# Properties predicted by machine learning for materials that may not exist (not calculations)

compound & method & remark & conduction band offset (second layer relative to the first layer) [eV] \\
\hline
GaAs0.0625Sb0.9375/In0.8125Al0.1875As on CdS0.6875Se0.3125(110) & ML-HSE06 + spin-orbit coupling & this method failed a lab check & -0.66 \\
GaSb–In$_{0.25}$Al$_{0.3125}$Ga$_{0.4375}$As$_{0.25}$Sb$_{0.75}$ heterointerface on a (110) GaSb substrate & ML-HSE06 + spin-orbit coupling & this method failed a lab check & -0.05 \\
Zn0.3125Cd0.6875Se/GaAs0.375Sb0.625 on InP(001) & ML-HSE06 + spin-orbit coupling & this method failed a lab check & 0.42 \\
AlP$_{0.9375}$As$_{0.0625}$–ZnS$_{0.625}$Se$_{0.1875}$Te$_{0.1875}$ heterointerface on a (001) In$_{0.625}$Al$_{0.375}$P substrate & ML-HSE06 + spin-orbit coupling & this method failed a lab check & 0.35 \\
AlSb$_{0.25}$As$_{0.75}$–InP heterointerface on a (110) Si substrate & ML-HSE06 + spin-orbit coupling & this method failed a lab check & 0.03 \\
Ga$_{0.125}$Al$_{0.875}$Sb–In$_{0.375}$Al$_{0.1875}$Ga$_{0.4375}$Sb heterointerface on a (001) In$_{0.625}$Al$_{0.375}$As substrate & ML-HSE06 + spin-orbit coupling & this method failed a lab check & -0.12 \\
In$_{0.125}$Ga$_{0.875}$As$_{0.4375}$P$_{0.5625}$–In$_{0.125}$Ga$_{0.875}$P$_{0.8125}$Sb$_{0.1875}$ heterointerface on a (001) Si$_{0.8125}$Ge$_{0.1875}$ substrate & ML-HSE06 + spin-orbit coupling & this method failed a lab check & 0.03 \\
MgS/Si0.3125Ge0.6875 on Ge(110) & ML-HSE06 + spin-orbit coupling & this method failed a lab check & -0.51 \\
Al$_{0.0625}$Ga$_{0.9375}$As$_{0.5625}$Sb$_{0.4375}$–In$_{0.0625}$Al$_{0.9375}$As$_{0.5}$P$_{0.5}$ heterointerface on a (001) InP substrate & ML-HSE06 + spin-orbit coupling & this method failed a lab check & -0.05 \\
InSb$_{0.1875}$As$_{0.8125}$–MgTe$_{0.0625}$Se$_{0.9375}$ heterointerface on a (001) InP substrate & ML-HSE06 + spin-orbit coupling & this method failed a lab check & 1.16 \\
Cd$_{0.9375}$Mg$_{0.0625}$S$_{0.1875}$Se$_{0.6875}$Te$_{0.125}$–Mg$_{0.8125}$Zn$_{0.1875}$Se heterointerface on a (001) GaSb substrate & ML-HSE06 + spin-orbit coupling & this method failed a lab check & 0.97 \\
Hg0.625Mg0.375Te/CdTe on InAs(001) & ML-HSE06 + spin-orbit coupling & this method failed a lab check & 0.44 \\
Cd$_{0.4375}$Hg$_{0.5625}$Se–Ga$_{0.875}$Al$_{0.125}$Sb heterointerface on a (001) InAs$_{0.75}$Sb$_{0.25}$ substrate & ML-HSE06 + spin-orbit coupling & this method failed a lab check & 1.10 \\
In0.1875Al0.25Ga0.5625As/Si on GaAs(001) & ML-HSE06 + spin-orbit coupling & this method failed a lab check & -0.66 \\
InSb$_{0.6875}$As$_{0.3125}$–AlP heterointerface on a (110) GaAs substrate & ML-HSE06 + spin-orbit coupling & this method failed a lab check & 0.54 \\
AlN–Zn$_{0.875}$Cd$_{0.125}$O heterointerface on a (0001) GaN substrate & ML-HSE06 + spin-orbit coupling & this method failed a lab check & -1.58 \\
Ga$_{0.4375}$In$_{0.5625}$As–Hg$_{0.25}$Zn$_{0.625}$Cd$_{0.125}$S$_{0.5}$Te$_{0.5}$ heterointerface on a (001) MgS$_{0.3125}$Se$_{0.6875}$ substrate & ML-HSE06 + spin-orbit coupling & this method failed a lab check & 0.35 \\
Al0.375Ga0.625As/Al0.5625Ga0.4375As on GaAs(001) & ML-HSE06 + spin-orbit coupling & this method failed a lab check & 0.03 \\
In$_{0.1875}$Ga$_{0.8125}$As$_{0.6875}$Sb$_{0.3125}$–Ga$_{0.25}$In$_{0.75}$P heterointerface on a (001) In$_{0.25}$Al$_{0.75}$As substrate & ML-HSE06 + spin-orbit coupling & this method failed a lab check & 0.09 \\
MgTe$_{0.6875}$S$_{0.3125}$–MgTe heterointerface on a (001) AlAs$_{0.55}$Sb$_{0.45}$ substrate & ML-HSE06 + spin-orbit coupling & this method failed a lab check & 0.12 \\
In$_{0.125}$Al$_{0.3125}$Ga$_{0.5625}$As–Zn$_{0.8125}$Cd$_{0.125}$Mg$_{0.0625}$S$_{0.125}$Se$_{0.875}$ heterointerface on a (110) Ge substrate & ML-HSE06 + spin-orbit coupling & this method failed a lab check & -0.26 \\
Ga$_{0.25}$In$_{0.75}$P–GaP$_{0.5}$As$_{0.5}$ heterointerface on a (110) In$_{0.5}$Ga$_{0.5}$As substrate & ML-HSE06 + spin-orbit coupling & this method failed a lab check & -0.06 \\
Al$_{0.75}$In$_{0.25}$N–Ga$_{0.75}$In$_{0.25}$N heterointerface on a (0001) AlN substrate & ML-HSE06 + spin-orbit coupling & this method failed a lab check & -0.68 \\
In$_{0.25}$Ga$_{0.75}$As$_{0.625}$P$_{0.375}$–Hg$_{0.0625}$Mg$_{0.9375}$S$_{0.625}$Se$_{0.375}$ heterointerface on a (001) Hg$_{0.3125}$Mg$_{0.6875}$S substrate & ML-HSE06 + spin-orbit coupling & this method failed a lab check & 0.31 \\
GaSb$_{0.125}$As$_{0.875}$–Ga$_{0.3125}$Al$_{0.6875}$As heterointerface on a (001) In$_{0.3125}$Al$_{0.6875}$P substrate & ML-HSE06 + spin-orbit coupling & this method failed a lab check & 0.16 \\
In0.25Ga0.75Sb/GaAs0.1875Sb0.8125 on InP(001) & ML-HSE06 + spin-orbit coupling & this method failed a lab check & -0.01 \\
Ge$_{0.21875}$Si$_{0.78125}$–Si$_{0.875}$Ge$_{0.0625}$Sn$_{0.0625}$ heterointerface on a (001) Si substrate & ML-HSE06 + spin-orbit coupling & this method failed a lab check & -0.08 \\
InAs/Al0.875Ga0.125As on InP(001) & ML-HSE06 + spin-orbit coupling & this method failed a lab check & 0.84 \\
Al$_{0.1875}$In$_{0.8125}$P–In$_{0.4375}$Ga$_{0.5625}$As$_{0.5625}$Sb$_{0.4375}$ heterointerface on a (001) In$_{0.375}$Al$_{0.625}$As substrate & ML-HSE06 + spin-orbit coupling & this method failed a lab check & -0.28 \\
AlP$_{0.125}$As$_{0.875}$–GaAs heterointerface on a (001) AlP$_{0.625}$Sb$_{0.375}$ substrate & ML-HSE06 + spin-orbit coupling & this method failed a lab check & -0.11 \\
Ga$_{0.6875}$In$_{0.3125}$As–In$_{0.5625}$Al$_{0.25}$Ga$_{0.1875}$P heterointerface on a (001) GaAs substrate & ML-HSE06 + spin-orbit coupling & this method failed a lab check & 0.58 \\
Si0.875Sn0.125/Si0.71875Ge0.28125 on Ge(001) & ML-HSE06 + spin-orbit coupling & this method failed a lab check & -0.05 \\